Machine-learning estimates, not calculations

## Pm-3m Cu3Au(100) on P21 HfZrO4(001) [ferroelectric hafnia (100)]
surrogate r2SCAN+rVV10 results
remark: this method failed a lab check: work of separation
work of separation: 1.3 J/m^2

## HfRu (100) (Pm3̄m)/Rb₂Te (111) (Fm3̄m) junction
surrogate r2SCAN+rVV10 results
remark: this method failed a lab check: work of separation
work of separation: 1 J/m^2

## Pm-3m TbMg(110) on I-4 Ti3Ge(101)
surrogate r2SCAN+rVV10 results
work of separation: 2.3 J/m^2

## P-6m2 WN(0001) on P41212 TeO2(110)
surrogate r2SCAN+rVV10 results
remark: this method failed a lab check: work of separation
work of separation: 3.6 J/m^2

## Ca (111) on TiAl-terminated antiperovskite-type Ti₃AlN (111)
surrogate r2SCAN+rVV10 results
remark: this method has passed no lab check, and failed one on pairs that react
work of separation: 2.1 J/m^2

## PdTe₂ (0001) (P3̄m1)/CrB (010) (Cmcm) junction
surrogate r2SCAN+rVV10 results
work of separation: 2.5 J/m^2

## TlCl (110) (Pm3̄m)/KSmS₂ (101̄4) (R3̄m) junction
surrogate r2SCAN+rVV10 results
work of separation: 0.5 J/m^2

## IrO₂ (100) (P4₂/mnm)/TiRe (111) (Pm3̄m) junction
surrogate r2SCAN+rVV10 results
work of separation: 5.1 J/m^2

## YSi₂ (101̄1) (P6/mmm)/HfTe₅ (021) (Cmcm) junction
surrogate r2SCAN+rVV10 results
work of separation: 0.8 J/m^2

## YB₂ (112̄0) (P6/mmm)/Al (100) (Fm3̄m) junction
surrogate r2SCAN+rVV10 results
work of separation: 2.4 J/m^2

## Ta₂C (011̄1) (P3̄m1)/AlInP₂ (112) (P4̄m2) [zincblende (110)] junction
surrogate r2SCAN+rVV10 results
remark: this method failed a lab check: work of separation
work of separation: 2.3 J/m^2

## Os (101̄1) (P6₃/mmc)/Ta (110) (Im3̄m) junction
surrogate r2SCAN+rVV10 results
work of separation: 6.8 J/m^2

## Pm-3m VTc(111) on Pnma TiSi(001)
surrogate r2SCAN+rVV10 results
work of separation: 4 J/m^2

## LaAlO₃ (101̄4) (R3̄c)/Sr₂SnS₄ (100) (Ama2) junction
surrogate r2SCAN+rVV10 results
work of separation: 0.7 J/m^2

## ZnSiN₂ (010) (Pna2₁)/CdSe (101̄0) (P6₃mc) junction
surrogate r2SCAN+rVV10 results
work of separation: 0.7 J/m^2

## PdAs₂ (110) (Pa3̄)/CuTe (001) (Pmmn) junction
surrogate r2SCAN+rVV10 results
work of separation: 0.4 J/m^2